About these data: all values are estimated by a machine-learned model of the named method and are neither calculated nor measured. Some random noise has been added.

Within the estimated r2SCAN approximation, the work of separation (relaxed, with the impurity staying on whichever surface gives the lower energy) for an overlayer of Bi(0001) on N-ended TaN(10-12) (tungsten carbide structure) with a sheet density of 1.4e15 B atoms per cm² at the buried interface (remark: not checked against measurements) takes the value 0.0 J/m².
System: a complex of one F atom in an interstitial position and one C atom in place of a host O atom at nearest-neighbour separation in rutile GeO2 (remark: all defects neutral); functional: estimated HSE06; defect-defect binding energy: 3.2 eV.
Note that the estimated HSE06 pair binding energy (neutral charge states, negative if unbound) for a defect pair in SiGe, ordered as zinc blende (the real alloy is random) with the Na-on-Si substitution next to the Au_Si substitutional defect is about 0.83 eV.
Question: For Bi occupying one S site and a single S vacancy in adjacent positions in the bulk 2H-WS2 lattice, what is the neutral-state binding energy in estimated HSE06? Answer: 0.3 eV.
Q: What is the estimated r2SCAN best-site segregation energy for the Zn interstitial at the CoSi/Si(110) interface (remark: an idealized interface)? A: about -2.76 eV.
Estimated interface segregation energy for AuCu3 on Si(001) with an extra S atom between lattice sites at the interface (remark: an idealized interface) (estimated r2SCAN): -0.36 eV.
We consider the In(101)/anti-CdI2-type Ta2C(0001) interface with B impurities at 4.0e14 cm⁻² (remark: this method has passed no lab check, and failed one on pairs that react), for which the estimated r2SCAN+rVV10 relaxed separation work is 2.9 J/m2.
Turning to Se substituting for O and the Be_Hf substitutional defect on neighbouring sites in polar orthorhombic HfO2, the estimated HSE06 binding energy (energy released when two neutral defects form a neutral pair) amounts to about 3.1 eV.
Estimated HSE06 | a complex of an extra Fe atom between lattice sites and the B_i defect at nearest-neighbour separation in Ge (remark: all defects neutral) | defect-pair binding energy | about 2.5 eV
